ML estimates for materials that may not exist

GaInS4Zn (I-4) by ML-r2SCAN -> E_f -0.85 eV per atom
Ge3La3Pd2(010) surface (Cmcm) by ML-r2SCAN -> vacuum work function 2.81 eV